Calculated results with some random noise added

Compound; Symmetry; Case; Method; Remark; Result
AlN; P63mc; Li migration by the interstitial mechanism, wurtzite, charge +1; approximate HSE06; -; energy barrier for migration along [0 0 1] 1.27 eV
monoclinic Ga2O3; -; lithium-vacancy pair (Li(Ga)–V(O)); approximate HSE06; -; (0/+1) level relative to the valence band maximum 0.46 eV
GaN; -; manganese-vacancy pair (Mn(Ga)–V(Ga)); approximate HSE06; -; (−1/0) level relative to the valence band maximum 1.19 eV
zircon-type HfSiO4; -; phosphorus-silicon pair (P(Si)–Si(Hf)); approximate HSE06; -; (0/+1) level relative to the valence band maximum 5.43 eV
BeO; P63mc; N migration by the interstitial mechanism, wurtzite, charge -3; approximate HSE06; -; energy barrier for three-dimensional migration 3.3 eV
Si2N2O; Cmc21; vacancy of O next to a vacancy of O; approximate HSE06; -; binding energy for V(O)′ + V(O)′ ⇌ (V(O)-V(O))′′ (positive if bound) 0.82 eV
monoclinic HfO2; -; tungsten-vacancy pair (W(Hf)–V(O)); approximate HSE06; "some electrons of W_Hf–v_O(-3) may be the host's own; some electrons of W_Hf(-3) may be the host's own"; binding energy for EF at the CBM (positive if bound) 1.73 eV
bixbyite In2O3; Ia-3; Ti on In's site next to interstitial O; approximate HSE06; -; (+1/+2) level relative to the valence band maximum 0.98 eV
Si; -; germanium-platinum pair (Ge(Si)–Pt(Si)); approximate HSE06; -; binding energy for neutral pair from neutral constituents (positive if bound) -0.17 eV
GaAs; -; gallium-vacancy pair (Ga(As)–V(As)); approximate HSE06; "Ga_As–v_As can rearrange into a lower defect; v_As can rearrange into a lower defect"; binding energy for Ga(As)× + V(As)• ⇌ (Ga(As)-V(As))• (positive if bound) 0.55 eV
4H-SiC; -; phosphorus-carbon pair (P(Si)–C(i)); approximate HSE06; -; binding energy for EF at the VBM (positive if bound) -1.01 eV
bixbyite Y2O3; No. 206; palladium hopping between interstitial positions, neutral; approximate HSE06; -; energy barrier for three-dimensional migration 0.27 eV